Estimated by a model fitted to DFT

| Formula | Space group | Case | Functional | Remark | Result |
|---|---|---|---|---|---|
| 4H-carborundum | P6₃mc | Cd diffusing interstitially, q=+2 | estimated r2SCAN | - | migration barrier 1.26 eV |
| monoclinic gallium sesquioxide | - | complex formed by a substitutional Ta impurity at the Ga site and a vacant Ga site | ML-predicted HSE06 | shallow levels aren't counted | charge-state transition level (0/−1) under the CBM 2.67 eV |
| rhombohedral LaAlO3 | R-3c | C on Al's site next to Nb on Al's site | estimated HSE06 | - | pairing energy for Fermi level in the middle of the gap (isolated defects minus complex) 0.24 eV |
| monoclinic hafnium(IV) oxide | - | complex formed by a substitutional As impurity at the O site and a substitutional Sn impurity at the Hf site | estimated HSE06 | - | pairing energy for (As_O–Sn_Hf)⁺⁷ formed from As_O⁺⁷ + Sn_Hf⁰ (isolated defects minus complex) 0.11 eV |
| aluminium nitride (AlN) | - | complex formed by a substitutional Mn impurity at the Al site and the H interstitial | ML-HSE06 | - | pairing energy for (Mn_Al–Hᵢ)⁻² formed from Mn_Al⁻¹ + Hᵢ⁻¹ (isolated defects minus complex) -0.38 eV |
| hexagonal La2O3 | P-3m1 | K on La's site next to P on La's site | ML-estimated HSE06 | - | pairing energy for (K_La–P_La)⁻⁴ formed from K_La⁻² + P_La⁻² (isolated defects minus complex) -0.01 eV |
| diamond (carbon) | - | complex formed by a monovacancy and the Co interstitial | ML-estimated HSE06 | - | pairing energy for (Va_C–Coᵢ)⁻¹ formed from Va_C⁻¹ + Coᵢ⁰ (isolated defects minus complex) 6.93 eV |
| cubic scandium sesquioxide | - | complex formed by a substitutional Ag impurity at the Sc site and the H interstitial | estimated HSE06 | - | pairing energy for neutral pair from neutral constituents (isolated defects minus complex) 4.8 eV |
| cubic boron nitride | - | complex formed by a substitutional O impurity at the N site and a substitutional W impurity at the B site | surrogate HSE06 | - | pairing energy for neutral pair from neutral constituents (isolated defects minus complex) 2.96 eV |
| monoclinic zirconium(IV) oxide | - | complex formed by a substitutional Sc impurity at the Zr site and a vacant Zr site | ML-HSE06 | - | pairing energy for (Sc_Zr–Va_Zr)⁻⁵ formed from Sc_Zr⁻¹ + Va_Zr⁻⁴ (isolated defects minus complex) -0.57 eV |
| orthorhombic disilicon dinitride oxide | Cmc2₁ | migration of the S_N–Va_N pair, q=-2 | ML-r2SCAN | - | migration barrier 4.73 eV |
| ceria (CeO2) | Fm-3m | C on Ce's site next to Ga on Ce's site | estimated HSE06 | shallow levels aren't counted | charge-state transition level (+3/+2) referenced to the VBM 0.62 eV |
| fluorite calcium difluoride | - | complex formed by a substitutional P impurity at the F site and the N interstitial | ML-HSE06 | - | pairing energy for (P_F–Nᵢ)⁺⁷ formed from P_F⁺⁶ + Nᵢ⁺¹ (isolated defects minus complex) -0.77 eV |
| low quartz (silicon(IV) oxide) | - | complex formed by a substitutional Ge impurity at the Si site and the Be interstitial | estimated HSE06 | - | pairing energy for neutral pair from neutral constituents (isolated defects minus complex) 1.34 eV |
| Cu2O | Pn-3m | Sc on Cu's site next to a vacancy of O | ML-predicted HSE06 | - | pairing energy for Fermi level at the valence band maximum (isolated defects minus complex) 0.06 eV |
| wurtzite beryllium monoxide | P6₃mc | Cr diffusing interstitially, q=0 | surrogate HSE06 | - | migration barrier 1.18 eV |
| garnet Y₃Al₅O₁₂ | Ia-3d | Cr diffusing interstitially, q=+2 | estimated HSE06 | - | migration barrier 0.95 eV |
| wurtzite GaN | P63mc | Ca on Ga's site next to interstitial vanadium (V, which isn't a vacancy) | ML-HSE06 | - | pairing energy for (Ca_Ga–vanadiumᵢ)⁺² formed from Ca_Ga⁻¹ + vanadiumᵢ⁺³ (isolated defects minus complex) 1.97 eV |
| elemental silicon (Si) | - | complex formed by the O interstitial and the vanadium interstitial | estimated HSE06 | - | pairing energy for Fermi level at the conduction band minimum (isolated defects minus complex) 0.66 eV |
| gallium monoarsenide (GaAs) | - | complex formed by a substitutional Re impurity at the Ga site and a substitutional Zn impurity at the Ga site | ML-predicted HSE06 | shallow levels aren't counted | charge-state transition level (+1/0) referenced to the VBM 0.49 eV |
| cubic yttrium sesquioxide | - | complex formed by the Fe interstitial and the Fe interstitial | ML-estimated HSE06 | shallow levels aren't counted | charge-state transition level (0/−1) referenced to the VBM 5.49 eV |
| magnesium monoxide (MgO) | - | complex formed by a substitutional Be impurity at the Mg site and a substitutional Na impurity at the Mg site | surrogate HSE06 | - | pairing energy for Fermi level at the conduction band minimum (isolated defects minus complex) 0.06 eV |
| zinc telluride (ZnTe) | - | complex formed by a substitutional Ga impurity at the Zn site and a vacant Te site | ML-predicted HSE06 | shallow levels aren't counted | charge-state transition level (+1/−1) referenced to the VBM 2 eV |
| antiferrodistortive strontium titanium trioxide | - | complex formed by a substitutional Ta impurity at the Sr site and a substitutional Zn impurity at the Sr site | estimated HSE06 | - | pairing energy for (Ta_Sr–Zn_Sr)⁺¹ formed from Ta_Sr⁺¹ + Zn_Sr⁰ (isolated defects minus complex) 0.14 eV |
| aluminium arsenide (AlAs) | - | complex formed by a substitutional P impurity at the As site and the Fe interstitial | estimated HSE06 | - | pairing energy for (P_As–Feᵢ)⁺¹ formed from P_As⁰ + Feᵢ⁺¹ (isolated defects minus complex) 0.14 eV |
| hafnium zirconate (HfZrO₄) | Pc | complex formed by a substitutional F impurity at the O site and a substitutional Re impurity at the Zr site, an ordered alloy | ML-estimated HSE06 | - | pairing energy for (F_O–Re_Zr)⁻² formed from F_O⁺¹ + Re_Zr⁻³ (isolated defects minus complex) 0.71 eV |
| 2H-MoS2 | P63/mmc | Mn on Mo's site next to Ta on Mo's site | estimated HSE06 | - | pairing energy for (Mn_Mo–Ta_Mo)⁰ formed from Mn_Mo⁺¹ + Ta_Mo⁻¹ (isolated defects minus complex) 0.36 eV |
| indium monophosphide (InP) | - | complex formed by a P-on-In antisite defect and a substitutional Te impurity at the P site | surrogate HSE06 | - | pairing energy for Fermi level at the conduction band minimum (isolated defects minus complex) 0.77 eV |
| 2H-tungsten(IV) sulfide | - | complex formed by a substitutional Mo impurity at the W site and a substitutional Sn impurity at the W site | ML-predicted HSE06 | - | pairing energy for Fermi level in the middle of the gap (isolated defects minus complex) -0.2 eV |
| β-trisilicon tetranitride | P6₃/m | complex formed by a substitutional Hf impurity at the Si site and the Fe interstitial | ML-predicted HSE06 | shallow levels aren't counted | charge-state transition level (0/−1) referenced to the VBM 4.45 eV |
| rutile GeO2 | P42/mnm | Cl on O's site next to Y on Ge's site | ML-predicted HSE06 | shallow levels aren't counted | charge-state transition level (+2/+1) referenced to the VBM 0.07 eV |
| zircon-type hafnium(IV) silicate | - | complex formed by a substitutional Ba impurity at the Hf site and the Na interstitial | ML-predicted HSE06 | shallow levels aren't counted | charge-state transition level (−1/−3) under the CBM 0.37 eV |